Values estimated by a neural network for known or invented materials (not calculations)

| compound | symmetry | case | theory | remark | result |
|---|---|---|---|---|---|
| aluminum nitride (AlN) | P6₃mc | yttrium-for-aluminum substitution (Y_Al) | ML-HSE06 hybrid DFT | further charges may be stable | ε(+/0) − Ev 0.3 eV |
| Al₂MgO₆V | P-1 | - | ML-r²SCAN+U | - | average electron effective mass 7 m_0 |
| BiAlO₃/lead metagermanate, coherently strained to (001)-oriented KTaO₃ | - | - | an ML model of a dielectric-dependent hybrid + spin-orbit coupling | this method failed a lab check | conduction band offset ΔEc (positive if lower in BiAlO₃) -1.6 eV |
| CsInSe2 | I-42d | - | ML-HSE06 hybrid DFT | - | estimated energy gap 2.5 eV |